Compound	Method	Remark	Ideal work of separation [J/m^2]
P6$_{3}$mc BeO(11$\bar{2}$0) with an I4/mcm Ta$_{2}$Ni(101) overlayer, lattice match 2	ML-r2SCAN+rVV10	this method failed a lab check	1.4
F$\bar{4}$3m AlP(100) with a Fd$\bar{3}$m MgAl$_{2}$O$_{4}$(100) overlayer	ML-r2SCAN+rVV10	this method failed a lab check	3.0
Pcca BiGaO$_{3}$(001) with a R$\bar{3}$m Sr$_{3}$P$_{2}$O$_{8}$(01$\bar{1}$2) overlayer	ML-r2SCAN+rVV10	this method failed a lab check	1.0
Fm-3m Pb(111) on P41212 SiO2(001)	ML-r2SCAN+rVV10	this method failed a lab check	1.2
F$\bar{4}$3m CuI(110) with a Pnma LaScO$_{3}$(111) overlayer	ML-r2SCAN+rVV10	this method failed a lab check	0.8
Pm-3m Ti3AlC(100) on Fm-3m LuS(100)	ML-r2SCAN+rVV10	this method failed a lab check	1.9
F-43m ZnSe(110) on P-1 In4Sn3O12(001)	ML-r2SCAN+rVV10	this method failed a lab check	0.9
P6$_{3}$/mmc Pr(0001) with a P$\bar{3}$m1 HfS$_{2}$(0001) overlayer	ML-r2SCAN+rVV10	this method failed a lab check	2.1
Fm$\bar{3}$m Pb(111) with a Fm$\bar{3}$m NdS(100) overlayer	ML-r2SCAN+rVV10	this method failed a lab check	1.0
I4/mcm TiSb2(110) on Fm-3m NaF(100)	ML-r2SCAN+rVV10	this method failed a lab check	0.3
P2$_{1}$ HfZrO$_{4}$(001) [ferroelectric hafnia (100)] with a P6$_{3}$/mmc Mg(10$\bar{1}$0) overlayer	ML-r2SCAN+rVV10	this method failed a lab check	1.2
P3$_{1}$21 GeO$_{2}$(10$\bar{1}$0) with an I4/mcm CuAl$_{2}$(110) overlayer	ML-r2SCAN+rVV10	this method failed a lab check	2.8
F-43m GaP(100) on P21/c Co2Al9(001)	ML-r2SCAN+rVV10	this method failed a lab check	2.6
F$\bar{4}$3m ZrCoBi(100) with a Fm$\bar{3}$m MgO(100) overlayer, lattice match 3	ML-r2SCAN+rVV10	this method failed a lab check	0.9
I4/mcm RbN$_{3}$(001) with a P$\bar{3}$m1 TiSe$_{2}$(0001) overlayer	ML-r2SCAN+rVV10	this method failed a lab check	0.2
F-43m AlAs(110) on Pca21 HfO2(100)	ML-r2SCAN+rVV10	this method failed a lab check	1.2
P-3m1 ZrS2(0001) on Fm-3m K2PtCl6(110), fit 3	ML-r2SCAN+rVV10	this method failed a lab check	0.2
F-43m InAs(110) on Im-3m Ta(110)	ML-r2SCAN+rVV10	this method failed a lab check	2.8
R$\bar{3}$ ZnTiO$_{3}$(0001) with a Pnna GeAsSe(001) overlayer	ML-r2SCAN+rVV10	this method failed a lab check	0.5
R$\bar{3}$c Al$_{2}$O$_{3}$(0001) with a P6$_{3}$/mmc Mg(0001) overlayer	ML-r2SCAN+rVV10	this method failed a lab check	1.1
Cmcm CaPtO$_{3}$(011) with a P31c Si$_{3}$N$_{4}$(10$\bar{1}$0) overlayer	ML-r2SCAN+rVV10	this method failed a lab check	3.0
P6$_{3}$/mmc SrCuAs(0001) with a R3c Ag$_{3}$AsS$_{3}$(11$\bar{2}$0) overlayer, lattice match 2	ML-r2SCAN+rVV10	this method failed a lab check	1.4
P$\bar{3}$m1 La$_{2}$O$_{2}$S(0001) with a R$\bar{3}$c AlF$_{3}$(10$\bar{1}$4) overlayer, lattice match 2	ML-r2SCAN+rVV10	this method failed a lab check	1.3
P$\bar{3}$1m Li$_{2}$ZrF$_{6}$(10$\bar{1}$1) with a P$\bar{4}$2$_{1}$c Pd$_{4}$Se(100) overlayer	ML-r2SCAN+rVV10	this method failed a lab check	0.4
P4/mcc TaTe4(100) on P63/mmc Hf(10-11)	ML-r2SCAN+rVV10	this method failed a lab check	2.4
Fm-3m Pt(111) on Amm2 BaTiO3(010)	ML-r2SCAN+rVV10	this method failed a lab check	1.2
Pm$\bar{3}$m Sr$_{3}$SnO(110) with a P6$_{3}$/mmc GaS(0001) overlayer	ML-r2SCAN+rVV10	this method failed a lab check	0.7
C2/c LaNbO$_{4}$(110) with an I4/mcm CuAl$_{2}$(101) overlayer	ML-r2SCAN+rVV10	this method failed a lab check	0.9
Fm-3m Pd(110) on I41/a BaMoO4(001)	ML-r2SCAN+rVV10	this method failed a lab check	1.0
R$\bar{3}$m MgB$_{9}$N(0001) with a P$\bar{3}$m1 BaMg$_{2}$P$_{2}$(0001) overlayer	ML-r2SCAN+rVV10	this method failed a lab check	1.6
Fd$\bar{3}$m Ge(111) with a P2$_{1}$3 PtAl(100) overlayer	ML-r2SCAN+rVV10	this method failed a lab check	2.1
F$\bar{4}$3m CuBr(110) with a P$\bar{6}$m2 MoP(10$\bar{1}$1) overlayer	ML-r2SCAN+rVV10	this method failed a lab check	1.5